ML-r2SCAN meta-GGA gives crystalline Ta3NbC4 on amorphous HfO2 with 4.5 O/nm² between them (remark: a learned potential made the glass; this method failed a lab check) a gate electrode EWF of 4.0 eV.
ML-r2SCAN meta-GGA predicts that the SiO2/Ca interface (remark: a learned potential made the glass; this method failed a lab check) has a gate electrode EWF of 3.0 eV.
ML-r2SCAN meta-GGA gives the HfO2/PbTi interface (remark: a learned potential made the glass; this method failed a lab check) a gate electrode EWF of 3.7 eV.
ML-r2SCAN meta-GGA predicts that HfNi on amorphous Al2O3 (remark: a learned potential made the glass; this method failed a lab check) has a gate electrode EWF of 3.8 eV.
ML-r2SCAN meta-GGA gives the ZrO2/largely disordered Cr3Y interface (remark: a learned potential made the glass; this method failed a lab check) a gate electrode EWF of 3.5 eV.
ML-r2SCAN meta-GGA predicts that the Al2O3/crystalline PtTa interface (remark: a learned potential made the glass; this method failed a lab check) has a gate electrode EWF of 4.5 eV.
ML-r2SCAN meta-GGA gives the HfSiO4/Pt3Ga interface, interfacial oxygen 2 nm⁻² (remark: a learned potential made the glass; this method failed a lab check) a gate electrode EWF of 5.6 eV.
ML-r2SCAN meta-GGA predicts that the HfO2/largely disordered WCa interface (remark: a learned potential made the glass; this method failed a lab check) has a gate electrode EWF of 3.3 eV.
ML-r2SCAN meta-GGA predicts that the HfSiO4/Cd interface (remark: a learned potential made the glass; this method failed a lab check) has a gate electrode EWF of 4.0 eV.
ML-r2SCAN meta-GGA predicts that the Al2O3/SrZr interface (remark: a learned potential made the glass; this method failed a lab check) has a gate electrode EWF of 3.3 eV.
ML-r2SCAN meta-GGA gives the ZrO2/CaTi interface, interfacial oxygen 2 nm⁻² (remark: a learned potential made the glass; this method failed a lab check) a gate electrode EWF of 3.5 eV.
ML-r2SCAN meta-GGA predicts that Re3Fe on amorphous SiO2 (remark: a learned potential made the glass; this method failed a lab check) has a gate electrode EWF of 4.3 eV.
ML-r2SCAN meta-GGA gives the ZrO2/V3Ni interface (remark: a learned potential made the glass; this method failed a lab check) a gate electrode EWF of 4.0 eV.
ML-r2SCAN meta-GGA predicts that the HfSiO4/crystalline V3Zr interface (remark: a learned potential made the glass; this method failed a lab check) has a gate electrode EWF of 3.9 eV.
ML-r2SCAN meta-GGA predicts that crystalline Pd3Hf on amorphous HfO2 with 4.5 O/nm² between them (remark: a learned potential made the glass; this method failed a lab check) has a gate electrode EWF of 4.6 eV.
ML-r2SCAN meta-GGA gives the ZrO2/TiV interface, interfacial oxygen 4.5 nm⁻² (remark: a learned potential made the glass; this method failed a lab check) a gate electrode EWF of 3.7 eV.
ML-r2SCAN meta-GGA gives the HfO2/crystalline HfLu interface (remark: a learned potential made the glass; this method failed a lab check) a gate electrode EWF of 3.4 eV.
ML-r2SCAN meta-GGA gives the HfSiO4/largely disordered Re3Ca interface (remark: a learned potential made the glass; this method failed a lab check) a gate electrode EWF of 3.7 eV.
ML-r2SCAN meta-GGA predicts that the HfO2/Bi3Hf interface (remark: a learned potential made the glass; this method failed a lab check) has a gate electrode EWF of 3.8 eV.
ML-r2SCAN meta-GGA gives Sb3Al on amorphous ZrO2 (remark: a learned potential made the glass; this method failed a lab check) a gate electrode EWF of 3.9 eV.
ML-r2SCAN meta-GGA gives the HfO2/Hf3Mo interface, interfacial oxygen 4.5 nm⁻² (remark: a learned potential made the glass; this method failed a lab check) a gate electrode EWF of 3.5 eV.
ML-r2SCAN meta-GGA gives crystalline Ta3Nb on amorphous HfO2 (remark: a learned potential made the glass; this method failed a lab check) a gate electrode EWF of 3.8 eV.
ML-r2SCAN meta-GGA predicts that the HfO2/Bi3Nb interface, interfacial oxygen 2 nm⁻² (remark: a learned potential made the glass; this method failed a lab check) has a gate electrode EWF of 4.5 eV.
ML-r2SCAN meta-GGA predicts that ScMg on amorphous Al2O3 (remark: a learned potential made the glass; this method failed a lab check) has a gate electrode EWF of 3.4 eV.
ML-r2SCAN meta-GGA gives the Al2O3/crystalline OsTaN2 interface, interfacial oxygen 7 nm⁻² (remark: a learned potential made the glass; this method failed a lab check) a gate electrode EWF of 5.7 eV.
ML-r2SCAN meta-GGA gives the SiO2/Os3Co interface (remark: a learned potential made the glass; this method failed a lab check) a gate electrode EWF of 4.6 eV.
ML-r2SCAN meta-GGA predicts that the SiO2/TaOs interface (remark: a learned potential made the glass; this method failed a lab check) has a gate electrode EWF of 4.2 eV.
ML-r2SCAN meta-GGA gives the HfSiO4/crystalline PbRu interface (remark: a learned potential made the glass; this method failed a lab check) a gate electrode EWF of 4.4 eV.
ML-r2SCAN meta-GGA gives the HfO2/crystalline NbC interface, interfacial oxygen 2 nm⁻² (remark: a learned potential made the glass; this method failed a lab check) a gate electrode EWF of 5.0 eV.
ML-r2SCAN meta-GGA predicts that the HfSiO4/Be3Zn interface, interfacial oxygen 4.5 nm⁻² (remark: a learned potential made the glass; this method failed a lab check) has a gate electrode EWF of 3.9 eV.
ML-r2SCAN meta-GGA gives AlCd on amorphous HfSiO4 (remark: a learned potential made the glass; this method failed a lab check) a gate electrode EWF of 3.9 eV.
ML-r2SCAN meta-GGA gives crystalline HfC on amorphous HfSiO4 with 4.5 O/nm² between them (remark: a learned potential made the glass; this method failed a lab check) a gate electrode EWF of 3.9 eV.